| Formula | Space group | Theory | Formation energy [eV/atom] |
|---|---|---|---|
| YHoIn2Se6 | No. 19 | ML-r²SCAN | -1.41 |
| PtRe2 | No. 194 | ML-r²SCAN | -0.06 |
| Y4B4S9O3 | No. 15 | ML-r²SCAN | -1.95 |
| Lu3UO4Cl4 | Pmm2 | ML-r2SCAN+U | -3.34 |
| C15H14O3 | No. 7 | ML-r²SCAN | -0.17 |
| Sr23CuSn4O32 | No. 10 | ML-r2SCAN+U | -2.77 |
| NaIn7P6Te2 | No. 115 | ML-r²SCAN | -0.45 |
| ZrNi6Zn6 | No. 71 | ML-r²SCAN | -0.27 |
| CsLi2Ga2O3(BO3) | P-1 | ML-r2SCAN+rVV10 | -2.31 |
| Y3CoAl3 | Cmcm | ML-r²SCAN | -0.39 |
| LiAgGa2O4 | Pc | ML-r²SCAN | -1.77 |
| ScBO3 | C2/c | ML-r²SCAN | -3.26 |
| GaPd8PtAu14 | No. 156 | ML-r²SCAN | -0.11 |
| SrRuIrP2 | No. 119 | ML-r²SCAN | -1.01 |
| LaY3Ni6 | No. 161 | ML-r²SCAN | -0.29 |
| ordered Hf0.5Ti0.5Te2 | No. 10 | ML-r2SCAN+rVV10 | -0.89 |